triclinic SiRu$_{3}$Se$_{7}$ (space group P$\bar{1}$) by ML-r²SCAN and r²SCAN+rVV10 -> static dielectric constant 20
orthorhombic AlAsO$_{4}$ (space group C222$_{1}$) by ML-r²SCANh -> static dielectric constant 4.2
Li2TiF6 (space group P-31c) by ML-DFT-r2SCAN -> static dielectric constant 9
monoclinic Zn$_{2}$CaF$_{6}$ (space group C2/m) by ML-DFT-r2SCAN -> static dielectric constant 7
tetragonal TaNdLiKO$_{5}$ (space group P4/nmm) by ML-DFT-r2SCAN -> static dielectric constant 14
tetragonal SnNiF$_{4}$ (space group P4/nmm) by ML-r²SCAN and r²SCAN+rVV10 -> static dielectric constant 21
monoclinic WGe$_{2}$O$_{6}$ (space group C2/c) by ML-r²SCAN+U and HSE06 -> static dielectric constant 11
I3BrN4 (space group P-1) by ML-DFT-r2SCAN -> static dielectric constant 19
gadolinium orthoferrite (GdFeO3) (space group R3c, No. 161) by ML-r²SCAN+U, with HSE06's ε∞ -> static dielectric constant 26
monoclinic Ag$_{2}$SrTe$_{2}$ (space group C2/c) by ML-r²SCAN and r²SCAN+rVV10 -> static dielectric constant 14
tetragonal Cr$_{4}$Mg$_{4}$B$_{6}$Se$_{3}$S$_{16}$ (space group P$\bar{4}$m2) by ML-r²SCAN and r²SCAN+rVV10 -> static dielectric constant 9
cubic Mg$_{12}$As$_{3}$N$_{5}$ (space group Ia$\bar{3}$d) by ML-DFT-r2SCAN -> static dielectric constant 18